* amorphous Fe55Bi45 oxide: ML-r2SCAN+rVV10 (remark: a learned potential made the glass) Young's modulus 61 GPa
* amorphous Si24Te45Sn31: ML-r2SCAN+rVV10 (remark: a learned potential made the glass) Young's modulus 26.2 GPa
* amorphous Ge49Cu30Hf21 oxide: ML-r2SCAN+rVV10 (remark: a learned potential made the glass) Young's modulus 81 GPa
* amorphous hafnium aluminum lanthanum tantalum oxide (Hf0.46Al0.25La0.22Ta0.07O1.8): ML-r2SCAN+rVV10 (remark: a learned potential made the glass) Young's modulus 122 GPa
* amorphous LaNaON (34.5 at.% La, 13.4 at.% Na, 39 at.% O and 13 at.% N): ML-r2SCAN+rVV10 (remark: a learned potential made the glass) Young's modulus 60 GPa
* amorphous gallium tantalum lanthanum oxide (Ga0.5Ta0.4La0.1O1.9): ML-r2SCAN+rVV10 (remark: a learned potential made the glass) Young's modulus 91 GPa
* amorphous Hf41Si39Co20 oxide: ML-r2SCAN+rVV10 (remark: a learned potential made the glass) Young's modulus 96 GPa
* amorphous Mo85Ta15 oxide: ML-r2SCAN+rVV10 (remark: a learned potential made the glass) Young's modulus 45.6 GPa
* amorphous Ge73Zr27 oxide: ML-r2SCAN+rVV10 (remark: a learned potential made the glass) Young's modulus 66 GPa
* amorphous tin tungsten germanium oxide (Sn0.63W0.29Ge0.08O2.29): ML-r2SCAN+rVV10 (remark: a learned potential made the glass) Young's modulus 86 GPa
* amorphous Se-Ge-Sb (39 at.% Ge and 16 at.% Sb, balance Se): ML-r2SCAN+rVV10 (remark: a learned potential made the glass) Young's modulus 29.9 GPa
* amorphous LaON (40.6 at.% La, 56.4 at.% O and 3 at.% N): ML-r2SCAN+rVV10 (remark: a learned potential made the glass) Young's modulus 74 GPa
* amorphous Fe-B-Nb (6 at.% B and 3 at.% Nb, balance Fe): ML-r2SCAN meta-GGA (remark: a learned potential made the glass; the modulus is about 15% above a fully relaxed glass's) Young's modulus 149 GPa
* amorphous tin zinc hafnium silicon oxide (Sn0.58Zn0.22Hf0.1Si0.1O1.78): ML-r2SCAN+rVV10 (remark: a learned potential made the glass) Young's modulus 118 GPa
* amorphous Nb-Zr-O (cation ratio Nb:Zr = 92:8): ML-r2SCAN+rVV10 (remark: a learned potential made the glass) Young's modulus 68 GPa
* amorphous calcium gallium oxide (Ca0.69Ga0.31O1.155): ML-r2SCAN+rVV10 (remark: a learned potential made the glass) Young's modulus 76 GPa